Estimates from a network trained on simulations (not simulated directly):

Lu2GeO5 (space group Pnma) / ML-r2SCAN meta-GGA / electron band mass 0.42 m₀
Co2RbF6 (space group Imma) / ML-r2SCAN+U / electron band mass 9.6 m₀
Bi2ZnAl2Mn2O9 (space group P-1) / ML-r2SCAN+U / electron band mass 0.66 m₀
Ba2YGaS5 (space group Cmc21) / ML-r2SCAN+rVV10 / electron band mass 0.41 m₀
Na2UNpN4 (space group R3m) / ML-r2SCAN meta-GGA / electron band mass 7.0 m₀
ScY2Ca4Sr2P9 (space group Pnc2) / ML-r2SCAN+rVV10 / electron band mass 0.52 m₀
MgNiHf3O8 (space group R-3m) / ML-r2SCAN+U / electron band mass 3.4 m₀
K2SiBr4F2 (space group C2/m) / ML-r2SCAN+rVV10 / electron band mass 0.50 m₀